Estimated by a model fitted to DFT

formula; method; remark; interfacial work of separation [J/m2]
P4/mmm Ba2Nb5O9(001) on Pm-3n Nb3Au(100); surrogate r²SCAN+rVV10; -; 2.09
RuO₂ (100)/YbIn (100) stack; surrogate r²SCAN+rVV10; -; 3.34
TiTc (110)/Ta₅Si₃ (110) stack; surrogate r²SCAN+rVV10; -; 4.99
TiSi (110)/K₂Se₃ (010) stack; surrogate r²SCAN+rVV10; this method failed a lab check: work of separation; 2
Fe₂B (001)/Ta₄N₅ (001) stack; surrogate r²SCAN+rVV10; -; 2.73
Cu₃Al (001)/AlGaN₂ (110) [wurtzite (10-10)] stack; surrogate r²SCAN+rVV10; this method failed a lab check: work of separation; 2.22
CaAl₄O₇ (100)/Ba₃Nb₂O₈ (0001) stack; surrogate r²SCAN+rVV10; -; 1.07
KNiF₃ (100)/Ba₂ZnO₃ (001) stack; surrogate r²SCAN+rVV10; -; 1.26